Estimates for ideal, clean interfaces

formula	theory	remark	interfacial work of separation [J/m2]
LiPd(10-10)/CdSiAs2(110) interface	ML-predicted r2SCAN+rVV10	this method failed a lab check: work of separation	1.98
ZnTiO3(0001) (ilmenite structure) covered by Cu(001)	ML-predicted r2SCAN+rVV10	this method failed a lab check: a work of adhesion's change between two substrates	1.26
YP(100)/Cs2S3(010) interface	ML-predicted r2SCAN+rVV10	this method failed a lab check: work of separation	0.41
SrSn(001)/CrB(111) interface	ML-predicted r2SCAN+rVV10	-	1.78
Pm-3m ScRh3(100) on R-3m Bi(0001)	ML-predicted r2SCAN+rVV10	-	2.28
MoB2(01−12) (rhombohedral MoB2 structure) covered by Cu(001)	ML-predicted r2SCAN+rVV10	this method has passed no lab check, and failed one on pairs that react	3.38
Pd2B(010)/CaCN2(01-12) interface	ML-predicted r2SCAN+rVV10	this method failed a lab check: work of separation	0.9
TiSe(10-10)/KInTe2(110) interface	ML-predicted r2SCAN+rVV10	this method failed a lab check: work of separation	0.66